# Learned estimates of DFT results for known or invented materials (not simulated directly)

Y3Ni9Si2Bi3 [P-62m] by ML-r2SCAN => plasma energy 2.8 eV
amorphous Si59Sr34Sc7 oxynitride with 32% N by ML-r2SCAN (remark: a learned potential made the glass) => estimated energy gap including band tails 3.3 eV
skutterudite IrAs3(100) with a TiO2(100) [P42/mnm] overlayer, coincidence cell 2 by ML-r2SCAN+rVV10 with HSE06 band edges => valence band offset (TiO2 relative to IrAs3) -3.0 eV
Y3MgZn2In6 [C2/m] by ML-r2SCAN => plasma energy 4.0 eV
ZrO2–Y3Cu interface, with 2 interfacial O atoms per nm² by ML-r2SCAN (remark: a learned potential made the glass; this method failed a lab check) => WF_eff 3.5 eV
amorphous (Ta2O5)0.413(Ga2O3)0.321(La2O3)0.101(SiO2)0.165 by ML-HSE06 (remark: a learned potential made the glass) => estimated energy gap including band tails 4.9 eV
TiNi3 on amorphous ZrO2 by ML-r2SCAN (remark: a learned potential made the glass; this method failed a lab check) => WF_eff 4.2 eV
LuTi7N8 [Fm-3m] by ML-r2SCAN => average linear thermal expansion coefficient at 300 K 8 10⁻⁶/K